Properties predicted by machine learning for materials that may not exist (not simulated directly).

According to ML-r²SCAN, Mg8GaSb2 in C2/m has a reflectance (650 nm) of 62.8 %.
According to ML-r2SCAN + SOC, AsO(PO4) in No. 86 has a valence spin splitting coefficient α of 0.0000 eV Å.
At the ML-r²SCAN level, GdIn3C3 in P63/mmc shows an elastic constant (C12) of 73 GPa.
At the ML-r²SCAN level, Th5Pb4 in No. 193 shows a resistivity times mean free path of 25.4 ×10⁻¹⁶ Ω m².
At the ML-r²SCAN level, Sc5Sn7Sb3As7 in R-3m shows a width of hyperbolic range of 0.001 eV.
At the ML-r2SCAN+rVV10 level, NbMoCo3P5 in No. 156 shows a size of the spin polarisation at Fermi level of 1.1 %.
According to ML-r²SCAN, La2Hf2Co3Ni5Rh4 in No. 123 has a log moment slope with log volume of 0.84.
According to ML-r²SCAN, ScTi2Ir6 in No. 12 has a predicted band gap with spin-orbit coupling of 0.00 eV.
At the ML-HSE level, Li6CdSn3Te2Se4S4 in No. 5 shows a predicted band gap with spin-orbit coupling of 2.30 eV.
At the ML-r²SCAN level, TaFeGa2 in P4/mmm shows a formation energy with spin-orbit coupling of -0.11 eV/atom.
According to ML-r2SCAN+U and HSE06, Ca2MgFe(CS3)4 in P-1 has a strongest infrared line's intensity of 2562 km/mol.
At the ML-r²SCAN level, Ag2AuVTe4 in No. 121 shows a states at Fermi level of 0.234 per eV per atom.